compound & theory & remark & density (d) [g/cm^3] \\
\hline
amorphous O45B23Cu26Ta6 & ML-DFT-r2SCAN & a learned potential made the glass & 4.9 \\
amorphous Ba57P24Ti13Ta6 & ML-DFT-r2SCAN & a learned potential made the glass & 4.6 \\
amorphous Co48B49Al3 & ML-DFT-r2SCAN & a learned potential made the glass & 7.1 \\
amorphous Sb oxide & ML-r2SCAN+rVV10 & a learned potential made the glass & 5.7 \\
amorphous 49.6Y2O3–34.7HfO2–15.7Al2O3 (mol%) & ML-r2SCAN+rVV10 & a learned potential made the glass & 5.8 \\
amorphous Si87K7Al6 oxide & ML-r2SCAN+rVV10 & a learned potential made the glass & 2.2 \\
amorphous 38.1La2O3–41.3TiO2–10.3Bi2O3–10.3Ta2O5 (mol%) & ML-r2SCAN+rVV10 & a learned potential made the glass & 6.4 \\
amorphous 44.7HfO2–35.8ZrO2–11.7Y2O3–7.8TiO2 (mol%) & ML-r2SCAN+rVV10 & a learned potential made the glass & 7.0 \\
amorphous Ge17Sn8Te75 & ML-r2SCAN+rVV10 & a learned potential made the glass & 5.6 \\
amorphous Ge0.86Ca0.08B0.06O1.62N0.18 & ML-r2SCAN+rVV10 & a learned potential made the glass & 3.9 \\
amorphous Ta66N34 & ML-DFT-r2SCAN & a learned potential made the glass & 14.8 \\
amorphous Si57B28Zr15 oxynitride with 42% N & ML-r2SCAN+rVV10 & a learned potential made the glass & 3.0 \\
amorphous 67.5ZrO2–32.5Ta2O5 (mol%) & ML-r2SCAN+rVV10 & a learned potential made the glass & 6.8 \\
amorphous 61.3Ta2O5–38.7SiO2 (mol%) & ML-r2SCAN+rVV10 & a learned potential made the glass & 6.2 \\
amorphous Fe75Zr25 & ML-DFT-r2SCAN & a learned potential made the glass & 7.4 \\
amorphous Sb17Ge36Si18Te29 & ML-r2SCAN+rVV10 & a learned potential made the glass & 5.1 \\
amorphous 52.7La2O3–47.3CaO (mol%) & ML-r2SCAN+rVV10 & a learned potential made the glass & 5.3 \\
amorphous Hf0.64Al0.2Zr0.16O1.707N0.129 & ML-r2SCAN+rVV10 & a learned potential made the glass & 8.0 \\
amorphous 87.3ZrO2–10.5Al2O3–2.2ZnO (mol%) & ML-r2SCAN+rVV10 & a learned potential made the glass & 5.2 \\
amorphous Al0.55Si0.2Hf0.17Zr0.08O1.502N0.149 & ML-r2SCAN+rVV10 & a learned potential made the glass & 4.5 \\
amorphous Si0.6Ca0.4O0.751N0.566 & ML-r2SCAN+rVV10 & a learned potential made the glass & 2.9 \\
amorphous 76.8SnO2–17.9MgO–2.6Ga2O3–2.6P2O5 (mol%) & ML-r2SCAN+rVV10 & a learned potential made the glass & 5.9 \\
amorphous 55.5ZnO–28.9SiO2–8.7In2O3–6.9Ga2O3 (mol%) & ML-r2SCAN+rVV10 & a learned potential made the glass & 4.8 \\
amorphous 74.7ZrO2–14.9Y2O3–10.3HfO2 (mol%) & ML-r2SCAN+rVV10 & a learned potential made the glass & 5.8 \\
amorphous 57.5In2O3–42.5MgO (mol%) & ML-r2SCAN+rVV10 & a learned potential made the glass & 6.1 \\
amorphous P75Sn25 oxide & ML-r2SCAN+rVV10 & a learned potential made the glass & 3.4 \\
amorphous 75Ta2O5–25B2O3 (mol%) & ML-r2SCAN+rVV10 & a learned potential made the glass & 6.4 \\
amorphous 29.9Nb2O5–51.9GeO2–18.2SiO2 (mol%) & ML-r2SCAN+rVV10 & a learned potential made the glass & 3.7 \\
amorphous Si31Te58Ag11 & ML-r2SCAN+rVV10 & a learned potential made the glass & 5.1 \\
amorphous 72.6ZrO2–15.9Ga2O3–11.5B2O3 (mol%) & ML-r2SCAN+rVV10 & a learned potential made the glass & 4.9 \\
amorphous 52.7La2O3–24.4SiO2–22.9ZrO2 (mol%) & ML-r2SCAN+rVV10 & a learned potential made the glass & 5.7 \\
amorphous Nb30Cu28Y22Ti20 oxide & ML-r2SCAN+rVV10 & a learned potential made the glass & 5.0 \\